# Estimates from a network trained on simulations for materials that may not exist

According to ML-r²SCAN+rVV10, ML WSSe (S side down) supported on IrTe₂ has an unrelaxed interfacial cleavage energy of 0.31 J m-2.
At the ML-r²SCAN+rVV10 level, ML Bi₂Se₃ supported on Ag (110) shows an unrelaxed interfacial cleavage energy of 0.84 J m-2.